Compound; Symmetry; Method; Shear modulus [GPa]
Sr2Ga15Al2; R-3m; ML-DFT (r2SCAN); 19.3
GeIrS4; #12; ML-DFT (r2SCAN); 26.1